Estimates for ideal, clean interfaces

Sc(0001) on top of GeO2(110) (rutile structure) by estimated r2SCAN+rVV10 (remark: this method failed a lab check: a work of adhesion's change between two substrates) -> work of separation W_sep 3.59 J/m^2
cubic Ta3Al2C(100)/cubic C(100) interface by estimated r2SCAN+rVV10 (remark: this method failed a lab check: work of separation) -> work of separation W_sep 3.88 J/m^2
trigonal HfTe2(0001)/rhombohedral NaHoS2(10-11) interface by estimated r2SCAN+rVV10 (remark: this method failed a lab check: work of separation) -> work of separation W_sep 0.24 J/m^2
Fm-3m Th(100) on C2221 Y3TaO7(100) by estimated r2SCAN+rVV10 (remark: this method failed a lab check: work of separation) -> work of separation W_sep 1.44 J/m^2
hexagonal Sr(10-11)/tetragonal CoSn2(101) interface by estimated r2SCAN+rVV10 -> work of separation W_sep 1.61 J/m^2
β-W(111)/hexagonal NiAs(10-11) interface by estimated r2SCAN+rVV10 -> work of separation W_sep 4.38 J/m^2
cubic LaS(100)/rhombohedral Ti8C5(01-12) interface by estimated r2SCAN+rVV10 -> work of separation W_sep 1.57 J/m^2
bcc Na(100)/rhombohedral Ti8C5(01-12) interface by estimated r2SCAN+rVV10 -> work of separation W_sep 0.85 J/m^2
cubic LaSn3(110)/fcc Cu(111) interface by estimated r2SCAN+rVV10 -> work of separation W_sep 1.95 J/m^2
monoclinic BaBiO3(111)/trigonal Te(10-10) interface by estimated r2SCAN+rVV10 -> work of separation W_sep 0.74 J/m^2
Fm-3m HfO2(110) on R-3c GaF3(01-12) by estimated r2SCAN+rVV10 -> work of separation W_sep 0.98 J/m^2
Cmcm YGe3(001) on R-3m Pt3Te4(0001) by estimated r2SCAN+rVV10 -> work of separation W_sep 0.96 J/m^2
cubic Pd3Sn(110)/tetragonal Ti5Se4(100) interface by estimated r2SCAN+rVV10 -> work of separation W_sep 1.59 J/m^2
orthorhombic Fe3C(010)/fcc Pt(110) interface by estimated r2SCAN+rVV10 -> work of separation W_sep 5.23 J/m^2
tetragonal ZrH2(101)/tetragonal BaTiO3(110) interface by estimated r2SCAN+rVV10 (remark: this method failed a lab check: work of separation) -> work of separation W_sep 1.45 J/m^2
pyrochlore Bi2Ir2O7(110)/tetragonal LaCuOSe(102) interface by estimated r2SCAN+rVV10 (remark: this method failed a lab check: work of separation) -> work of separation W_sep 1.42 J/m^2